Output of a DFT surrogate for real and hypothetical materials.

| Formula | Space group | Case | Functional | Result |
|---|---|---|---|---|
| Zr32O31 | C2/m | (011) surface | ML-r²SCAN | CO adsorption energy (r2SCAN) -3.28 eV |
| Hg2 Mg1 Te3 | Imm2, #44 | (011) surface plane | ML-RPBE | DFT-RPBE adsorption energy E$_{ads}$ of H 1.17 eV |
| Cu1 O7 S2 | C2/c, #15 | (31-1) surface plane | an ML model of the study of adsorption in HSE06+D4 (starting from r2SCAN's structures) | energy of adsorption of oxygen from D4-corrected HSE06 4.08 eV |
| Sc2TaS5 | P-3 | (02-21) surface | ML-r²SCAN | OH adsorption energy (r2SCAN) -1.06 eV |